Estimates, from a fitted model

Each compound, then its ML-estimated fundamental band gap [eV]
AgCa4P3OF22 = 5.6
Cs2KScI6 = 3.0
Ba4RbAs3O = 1.1
RbSiH4N2.82O0.18 = 4.9
BaFe3O8 = 0.79
Sn0.99Bi0.01Se2 = 1.2
Ce0.08La0.92Br3 = 4.6
ZrCr4S6O26 = 3.4
K0.2H0.8La2TaO6 = 4.5
GeMgSe3 = 2.1
Sn2La3Rb3Se6S2 = 2.0
ZnAgP0.4V0.6S4 = 1.5
orthorhombic Cd3.75Hg0.25P2I3 (Pbca, no. 61) = 2.1
Cu0.78In0.35Ga0.65Se2 = 1.4
Li2Zn0.3Cd0.7SnS4 = 2.9
InCd3AgSe5 (P1) = 1.4
Na0.2Y0.0076Li0.8NbO3 = 3.7
Sn0.73Ge0.27Bi2Te4 = 0.19
Ge0.13TePb0.87 = 0.30
Na0.93Li0.07SbTe2 = 0.53
K0.96Rb0.04Cl = 8.3
Rb2NaFeCl6 = 2.2
Sn2Sr3O5F4 = 4.5
SnTe6As2 = 0.38